Rough figures, taken from calculations and perturbed at random

formula  space group  case  theory  remark  result
c-Si  -  tin-vacancy complex (Sn_{Si}–V_{Si})  approximate DFT-HSE06  -  binding energy for Sn_{Si} (q = 0) + V_{Si} (q = -1) ⇌ (Sn_{Si}-V_{Si}) (q = -1) (energy released on pairing) 1.22 eV
3C-SiC  F-43m, No. 216  boron at the carbon position next to boron at the silicon position (B_{C}–B_{Si})  approximate DFT-HSE06  -  (+/0) donor level above the valence band -0.46 eV
monoclinic HfO2  P21/c  F on O's site next to a vacancy of O  approximate DFT-HSE06  -  binding energy for F_{O} (q = 0) + V_{O} (q = -2) ⇌ (F_{O}-V_{O}) (q = -2) (energy released on pairing) 0.36 eV
MoS2  P63/mmc  Al migration by the interstitial mechanism, bulk 2H, charge +1  approximate DFT-r2SCAN  -  energy barrier for migration within the (0 0 1) plane 0.95 eV
C  Fd-3m  B on C's site next to Sn on C's site  approximate DFT-HSE06  -  (+/0) donor level above the valence band 0.9 eV
zinc blende ZnSe  F-43m, No. 216  diffusion of interstitial sodium, singly positive  approximate DFT-HSE06  -  three-dimensional migration energy 0.99 eV
wurtzite ZnO  -  nitrogen at the oxygen position next to sulfur at the oxygen position (N_{O}–S_{O})  approximate DFT-HSE06  N_O–S_O can rearrange into a lower defect  (2+/+) double donor level above the valence band 0.91 eV
HfZrO4 (hafnium zirconium oxide)  Pc, No. 7  silicon at the hafnium position next to tantalum at the hafnium position (Si_{Hf}–Ta_{Hf}), ordered alloy  approximate DFT-HSE06  -  binding energy for Si_{Hf} (q = 0) + Ta_{Hf} (q = +1) ⇌ (Si_{Hf}-Ta_{Hf}) (q = +1) (energy released on pairing) -0.07 eV